ML estimates for known or invented materials.

With ML-DFT-r2SCAN, we obtain for K2UO2Cl4·2H2O (space group P-1) a bulk modulus K of 14.7 GPa.
With ML-DFT-r2SCAN, we obtain for Ca3Ti9C4N8 (space group Pmn21) a bulk modulus K of 195 GPa.
With ML-DFT-r2SCAN, we obtain for Li2LaNb4O4 (space group P-1) a bulk modulus K of 140 GPa.
Calculations on Cs2RhAgH6 (space group P-3m1) with ML-DFT-r2SCAN yield a bulk modulus K of 16.4 GPa.